Machine-learning estimates, not calculations

Compound, Theory, Remark, Work of separation W_sep [J m-2]
Hf2Te(001)/RbIO3(11-20) stack, ML-predicted r2SCAN+rVV10, this method failed a lab check: work of separation, 1.8
t-ZrO2(001)/PrSF(001) stack, ML-predicted r2SCAN+rVV10, -, 0.8
Pm-3m ZrIr3(111) on C2/c Pd5B2(100), ML-predicted r2SCAN+rVV10, -, 4.3
Imm2 Cu2GeTe3(010) on Ima2 Ba2In2O5(100), ML-predicted r2SCAN+rVV10, this method failed a lab check: work of separation, 1.7
α-W(100)/Cr3Si(100) stack, ML-predicted r2SCAN+rVV10, -, 5.9
YNi2(100)/MgI2(0001) stack, ML-predicted r2SCAN+rVV10, this method failed a lab check: work of separation, 0.3
Fm-3m Al(100) on Cmcm YGe(001), ML-predicted r2SCAN+rVV10, -, 1.6
Fd-3m Ge(110) on Pnnm FeSe2(010), ML-predicted r2SCAN+rVV10, -, 1.2
CuAl(001)/Cu3TaTe4(110) stack, ML-predicted r2SCAN+rVV10, this method failed a lab check: work of separation, 1.2
Au(100)/AgScSe2(0001) stack, ML-predicted r2SCAN+rVV10, this method failed a lab check: work of separation, 1.4
Sn(100)/ScB2(0001) stack, ML-predicted r2SCAN+rVV10, -, 2.6
Imm2 Cu2GeTe3(010) on Cmce Ga(100), ML-predicted r2SCAN+rVV10, -, 0.6
Ti5Se4(100)/Sr2Sn(101) stack, ML-predicted r2SCAN+rVV10, this method failed a lab check: work of separation, 0.9
LaYO3(100)/CsPbF3(110) stack, ML-predicted r2SCAN+rVV10, -, 0.9
TaO2(100)/Cu6Sn5(100) stack, ML-predicted r2SCAN+rVV10, -, 0.6
Ta2Se3(10-1)/Ca3SnO(110) stack, ML-predicted r2SCAN+rVV10, this method failed a lab check: work of separation, 0.9